# Estimates from a network trained on simulations

Cmcm VB(111) grown on Im-3m Ra(111); ML-r²SCAN+rVV10 (remark: this method failed a lab check); work of separation 1.79 J/m²
Fm-3m Au(111) grown on R-3c Ho2Te3(0001); ML-r²SCAN+rVV10 (remark: this method failed a lab check); work of separation 0.65 J/m²
C2/c Cu6Sn5(100) grown on Ia-3 Gd2O3(110); ML-r²SCAN+rVV10 (remark: this method failed a lab check); work of separation 1.07 J/m²
Cmce KO(110) on P213 OsSi(110); ML-r²SCAN+rVV10 (remark: this method failed a lab check); work of separation 1.74 J/m²
I4/m Nb5Se4(110) grown on F-43m VFeSb(110); ML-r²SCAN+rVV10 (remark: this method failed a lab check); work of separation 1.64 J/m²
Fm-3m LaS(100) grown on Pm-3m CoSc(110), coincidence cell 2; ML-r²SCAN+rVV10 (remark: this method failed a lab check); work of separation 1.70 J/m²
I-4 ZnGa2Se4(100) grown on F-43m BeS(110); ML-r²SCAN+rVV10 (remark: this method failed a lab check); work of separation 0.12 J/m²
Pmn21 Cu2HgSiS4(110) grown on Fm-3m Pd(111); ML-r²SCAN+rVV10 (remark: this method failed a lab check); work of separation 1.66 J/m²
Pnma PrScO3(100) on Fm-3m NdSe(100); ML-r²SCAN+rVV10 (remark: this method failed a lab check); work of separation 1.27 J/m²
Immm Li2PdO2(011) grown on R-3 Y6MoO12(10-11); ML-r²SCAN+rVV10 (remark: this method failed a lab check); work of separation 1.43 J/m²
Fd-3m LaNi2(110) grown on P21/m Ir4Si5(10-1); ML-r²SCAN+rVV10 (remark: this method failed a lab check); work of separation 3.44 J/m²
Fd-3m ZrW2(100) grown on Im-3m Li(100); ML-r²SCAN+rVV10 (remark: this method failed a lab check); work of separation 2.49 J/m²